Properties predicted by machine learning for materials that may not exist

ML-r²SCAN+rVV10 predicts that non-crystalline Sn0.81Al0.08Ba0.06B0.05O0.268N1.071 (remark: a learned potential made the glass) has a Young's modulus of 94 GPa.
ML-r2SCAN gives non-crystalline Si0.59Y0.21Al0.2O1.072N0.482 (remark: a learned potential made the glass) a form. energy of -2.51 eV/atom.
ML-r²SCAN+rVV10 gives P3NS3 [No. 176] an effective hole mass of 1.18 m_e.
ML-PBEsol gives Ca5Sr2Ir [No. 63] an incompressibility of 18.0 GPa.
ML-r2SCAN predicts that (La,Ba)O_x-inserted amorphous SiO2/HfO2 (inserted cations: 75% La, 25% Ba) (remark: a learned potential made the glass; this method failed a lab check; the HfO2 is largely crystalline) has a V_th shift of -0.889 V.
ML-r2SCAN predicts that a Co/InAs(001) Schottky contact has a γ_int of 1.71 J/m^2.
ML-r²SCAN+rVV10 gives non-crystalline Zr52Ga28Y9Se11 (remark: a learned potential made the glass) a dens. of 6.23 g/cm³.
ML-r2SCAN predicts that amorphous Fe69Si15Sn9Al7 oxide (remark: a learned potential made the glass) has a zero-frequency dielectric constant of 11.8.
ML-r²SCAN, with HSE06's ε∞ predicts that CaLaAlTiO6 [No. 7] has a static dielectric constant ε_0 of 33.1.
ML-r2SCAN gives the (110) Hf2Ru7 surface [No. 69] an E_vac − E_F of 4.39 eV.
an ML model of the study of adsorption in HSE06 (starting from r²SCAN's structures) gives the (110) InTaO4 surface [No. 113] a ΔE_ads(OH) at the HSE06 level of 1.30 eV.
ML-r²SCAN+rVV10 with HSE06 band edges predicts that Ir(001) in contact with Hf-terminated SrHfO3(101) (orthorhombic perovskite structure) has an electron injection barrier of 3.14 eV.
ML-r²SCAN+rVV10 gives a dilute Ga impurity in Ir [No. 166] an E_sol relative to the pure solute element of -0.41 eV.
ML-r²SCAN with HSE06 band edges predicts that an Y5Sn3/AlGaAs2(110) Schottky contact (remark: this method failed a lab check) has an electron injection barrier of 0.69 eV.
ML-r2SCAN gives aluminum containing dissolved bromine at 650 kelvin a free energy of solute segregation to grain boundaries of -1.62 eV.
ML-r²SCAN+rVV10 predicts that La6SSe5 [No. 12] has a formation energy of -2.30 eV/atom.
ML-r²SCAN+rVV10 with HSE06 band edges predicts that the RbDyS2(10-14)/TiS2(0001) heterojunction (remark: 4f levels left out) has a band offset VBM(RbDyS2) − VBM(TiS2) of 0.00 eV.
ML-r2SCAN gives KCa(CO3)Br [No. 187] an ε_∞ of 2.57.
ML-r²SCAN+rVV10 with HSE06 band edges gives the TiN(100)/1L WSSe (S side down) contact (remark: this method failed a lab check) an electron injection barrier of 0.13 eV.
ML-r²SCAN+rVV10 gives H2BPO5 [P1] a formation energy of -2.04 eV/atom.
ML-r2SCAN predicts that Pd3Pt4Zn [No. 12] has an incompressibility of 221 GPa.
ML-HSE06 predicts that the (011) ordered SnSiS3 surface [No. 14] (from the bulk band edges) has an IP of 5.90 eV.
ML-HSE06 gives Ag3Cu3P2S8 [No. 1] an ε_∞ of 6.40.
ML-HSE06 gives ordered Ir3Sn0.125Ge0.875O8 [No. 111] an estimated bandgap energy of 0.17 eV.